# Estimates from a network trained on simulations for possibly hypothetical materials (not simulated directly)

At the ML-HSE06 level, P_S in Ge1 Pd1 S3 (space group C2/m, monoclinic) (remark: further charges may be stable) shows a donor level (1+/0) above Ev of 0.65 eV.
At the ML-r²SCAN with HSE06 band edges level, Dy_Ac in Ac1 Ga1 O3 (space group Cmcm, orthorhombic) (remark: further charges may be stable; 4f levels left out) shows a donor level (1+/0) above Ev of 0.76 eV.
At the ML-DD-RSH-CAM level, Y_Pu in Hf3 O8 Pu1 (space group P-1, triclinic) (remark: further charges may be stable) shows a donor level (1+/0) above Ev of 1.02 eV.
At the ML-DD-RSH-CAM level, Cl_Se in Nb2 Se9 (space group P-1, triclinic) (remark: further charges may be stable) shows a donor level (1+/0) above Ev of 0.23 eV.
At the ML-HSE06 level, C_Ge in Be2 Ge1 O7 Y2 (space group P-1, triclinic) (remark: further charges may be stable) shows a donor level (1+/0) above Ev of 1.59 eV.
At the ML-HSE06 level, Hf_Y in Ba1 O4 Y2 (space group Pnma, orthorhombic) (remark: further charges may be stable) shows a donor level (1+/0) above Ev of 4.83 eV.
According to ML-HSE06, interstitial Zn in MgZn2O3 (space group Cmc21) (remark: further charges may be stable) has a donor level (1+/0) above Ev of 3.28 eV.
According to ML-r²SCAN with HSE06 band edges, S_i in Au1 Cu1 In2 S4 (space group Fmm2, orthorhombic) (remark: further charges may be stable) has a donor level (1+/0) above Ev of 0.55 eV.
According to ML-DD-RSH-CAM, V_S in B1 Na3 S3 (space group Pnma, orthorhombic) (remark: further charges may be stable) has a donor level (1+/0) above Ev of 2.75 eV.
According to ML-HSE06, Co on Li's site in LiBaAs (space group P-6m2) (remark: further charges may be stable) has a donor level (1+/0) above Ev of 0.65 eV.
According to ML-r²SCAN with HSE06 band edges, Sc on Mg's site in MgSc2Se4 (space group Fd-3m) (remark: further charges may be stable) has a donor level (1+/0) above Ev of 1.99 eV.
At the ML-r²SCAN with HSE06 band edges level, W_Nb in As1 Nb1 O5 (space group P4/n, tetragonal) (remark: further charges may be stable) shows a donor level (1+/0) above Ev of 3.55 eV.